Surrogate-model predictions

With estimated HSE06, we obtain for the As_Al-N_O pair in α-Al2O3 a binding energy of the +1 complex of 2.51 eV.
With ML-HSE06, we obtain for the 1NN complex of a single O atom replacing C with one Pt atom in place of a host C atom in 3C-SiC a binding energy when E_F lies at mid-gap of 0.63 eV.
Calculations on La on Hf's site next to W on Hf's site in ferroelectric orthorhombic HfO2 with surrogate HSE06 yield a fixed-charge binding energy (q = 0) of 0.4 eV.
Calculations on a single Na interstitial adjacent to substitutional Ta on the Zr site in monoclinic ZrO2 with surrogate HSE06 yield a binding energy (positive if they attract) (Ta_Zr(0) + Na_i(+1) → Ta_Zr–Na_i(+1)) of 0.15 eV.
Calculations on the Cu_i defect next to substitutional P on the Hf site in HfZrO4 (space group Pc) (an ordered alloy) with ML-HSE06 yield a binding energy of the complex formed via P_Hf(-1) + Cu_i(+1) → P_Hf–Cu_i(0) of 1.39 eV.
Calculations on a complex of F at an O site and a Mn_i interstitial in monoclinic Ga2O3 with ML-HSE06 yield a binding energy with pair and constituents neutral of 0.08 eV.
Calculations on a vacancy of N next to interstitial F in wurtzite GaN with estimated HSE06 yield a binding energy with the Fermi level at the valence band's top of 1.79 eV.
With surrogate HSE06, we obtain for a nearest-neighbor pair of Se on the O site and substitutional Cu on the Si sublattice in alpha-quartz SiO2 (space group P3221) a pair binding energy at total charge -3 of 1.15 eV.